Machine-learning estimates, not calculations

α-Al2O3, C_Al-In_Al pair by ML-predicted HSE06 (remark: shallow levels aren't counted) → location of ε(+2/+1) above the valence band edge 0.64 eV
monoclinic HfO2, Mo-on-Hf substitution paired with a single Re atom replacing Hf at nearest-neighbour distance by surrogate HSE06 → charge-conserving binding energy for Mo_Hf(-1) + Re_Hf(0) → Mo_Hf–Re_Hf(-1) 0.25 eV
rutile GeO2, Fe on Ge's site next to interstitial C by surrogate HSE06 → energy released by the reaction Fe_Ge(-1) + C_i(0) → Fe_Ge–C_i(-1) 0.76 eV
InGaZnO4 in P2/m, aluminum substituting for indium next to niobium in place of one gallium atom, an ordered alloy by ML-HSE06 → binding energy of the +2 complex 0.1 eV
WSe2 in P63/mmc, -1 state of interstitially diffusing B, bulk 2H by surrogate r2SCAN → energy barrier for diffusion (excluding formation) 1.22 eV
CaF2 in Fm-3m, first-neighbour pair formed by one Mo atom in place of a host Ca atom and the Re-on-Ca substitution by ML-estimated HSE06 (remark: shallow levels aren't counted) → (+1/0) level measured from the valence band maximum 6.46 eV
monoclinic ZrO2, F_O-I_O pair by estimated HSE06 (remark: shallow levels aren't counted) → transition level above valence band (0/-1) 5.09 eV
diamond cubic Si in Fd-3m, N_Si-Pd_Si complex by estimated HSE06 (remark: shallow levels aren't counted) → charge transition level (0/-1) below the conduction band minimum 0.52 eV
wurtzite ZnO, 1NN complex of Sc substituting for Zn with the Si_Zn substitutional defect by surrogate HSE06 → binding energy in the neutral charge state -0.92 eV
Cu2O, interstitial Cr atom, q = +3, cuprite by ML-estimated HSE06 → long-range migration barrier 0.79 eV
4H-SiC, P at a site normally held by C immediately neighbouring Ru substituting for Si by ML-HSE06 → reaction energy gain for P_C(+1) + Ru_Si(-1) + e⁻ → P_C–Ru_Si(-1) 1.18 eV
β-Si3N4 in P63/m, Ge on the Si site paired with substitutional Sc on the Si sublattice by ML-predicted HSE06 → fixed-charge binding energy (q = -1) -0.06 eV